formula, space group, theory, remark, result
In₃O₄(111), "Fd3̄m, no. 227", ML-RPBE, -, DFT (RPBE) adsorption energy for O* 1.48 eV
KTlSnSe₃, "C2/m, no. 12", ML-r2SCAN+rVV10, -, G 8.3 GPa
TaNi₂(001) (I4/mmm) on top of Ta₂N(0001) (P3̄m1), -, ML-r2SCAN+rVV10, this method failed a lab check, interface separation energy 5.83 J m⁻²
NiSi(011) (Pnma) on a KZnF₃(110) (Pm3̄m) substrate, -, ML-r2SCAN+rVV10 with HSE06 band edges, this method failed a lab check, ΦBn 1.79 eV
Mg₄ZrMn₃Pt₁₈Rh₆, "P4/mmm, no. 123", ML-DFT-PBEsol, -, G 100 GPa
"LaAl₀.₅In₀.₅O₃/Ba₀.₅Sr₀.₅TiO₃ heterojunction, pseudomorphic on SrTiO₃(001)", -, an ML model of a dielectric-dependent hybrid + SOC, this method failed a lab check, valence band step from Ba₀.₅Sr₀.₅TiO₃ to LaAl₀.₅In₀.₅O₃ -0.43 eV
Cs₂KYF₆, "I23, no. 197", ML-DFT-r2SCAN, -, estimated band gap 7.31 eV
AuInSn, P2/m, ML-DFT-r2SCAN, -, estimated band gap 0.00 eV